We used a machine-learned model to estimate what the named method would give for every value below; these are not calculations or measurements. Some random noise has been added.

System: the vacancy-dopant cluster Se2AlV in Si (remark: all defects neutral); functional: ML-HSE06 hybrid DFT; cumulative binding energy: 7.15 eV.
For an interface holding 7.9 atoms of N per square nanometre between Ag(111) and orthorhombic perovskite-structured LaInO3(010) (remark: not checked against measurements), the relaxed separation work (lower of the values for leaving the impurity on the film or on the substrate) at the ML-r2SCAN meta-GGA level of theory is 0.39 J/m2.
When an interstitial vanadium atom added to a complex of one vacancy and four As on adjoining lattice sites in α-Ge is treated with ML-HSE06 hybrid DFT, the incremental binding energy (separate cluster and interstitial minus the combined complex, all neutral) is 2.47 eV.
For silicon containing the Ru interstitial attached to a monovacancy with two C substituted in its first shell, ML-HSE06 hybrid DFT gives the attachment energy (one extra neutral interstitial joining a neutral cluster, positive if bound) as 3.6 eV.
Density functional theory with ML-HSE06 hybrid DFT puts the incremental interstitial binding energy for Mo at an interstitial site trapped by the NV cluster in diamond-cubic Ge (remark: all defects neutral) at about 4.9 eV.
Going by ML-r2SCAN+rVV10, the work of adhesion (energy per area to part the interface into relaxed surfaces, leaving the impurity where the energy is lower) for an overlayer of TiN(001) on rock salt-structured MgO(110) with 1/4 ML of Cr at the buried interface (remark: this method failed a lab check: a work of adhesion's change between two substrates) should be 2.0 J/m2.
Note on an interstitial vanadium atom adjacent to Bi on the Si site in zinc blende SiGe (chemically ordered alloy): E_bind for neutral defects (energy released on pairing) with ML-HSE06 hybrid DFT is 0.2 eV.
The pair binding energy (positive = bound) for neutral pair from neutral constituents obtained with ML-HSE06 hybrid DFT for the Cuᵢ–Nbᵢ complex in aluminum arsenide (AlAs) is about 0.88 eV.
The entry for a vacancy decorated with three In on adjacent substitutional sites in diamond-cubic germanium (Fd-3m, #227) with the Pd interstitial attached (remark: all defects neutral) records the ML-HSE06 hybrid DFT binding energy of the added interstitial as about 1.73 eV.
The ML-HSE06 hybrid DFT value of the binding energy (positive if they attract) (between neutral defects) for Ba on Mg's site next to interstitial Cl in MgO (Fm-3m) is 1.0 eV.
The ML-r2SCAN+rVV10 prediction for the interfacial work of separation of Nb(110) on B-ended CuAl2-structured Ta2B(001) with 7.5 O atoms per square nanometre where the two meet (remark: this method has passed no lab check, and failed one on pairs that react) is 2.9 J/m2.
With ML-r2SCAN+rVV10, the relaxed work of separation (cost per unit area of detaching the film, with the impurity on the more favourable face) for Ir(001) deposited over O at a dose of 1.2e15 cm^-2 on Fe2P-structured Pd2Si(10-11) (remark: this method has passed no lab check, and failed one on pairs that react) is 1.74 J/m2.
Turning to a pair made of an As substitutional on Ge and a Nb substitutional on Si in zinc-blende SiGe (alloy with ordered site occupancy), the ML-HSE06 hybrid DFT complex binding energy (positive means attraction) for neutral pair from neutral constituents amounts to 1.1 eV.
